{"formula": "β-Ga2O3/β-Al1.25In0.5Ga0.25O3 on β-Al0.5Ga1.5O3(−201)", "xc": "an ML model of a dielectric-dependent hybrid+SOC", "remark": "this method failed a lab check", "electron barrier from the first layer into the second [eV]": 0.58}
{"formula": "Ag2CdSiTe4", "sg": "I-42m", "case": "Au_Cd", "xc": "ML-DFT-HSE06", "remark": "further charges may be stable", "transition level above valence band (+1/0) [eV]": 0.01}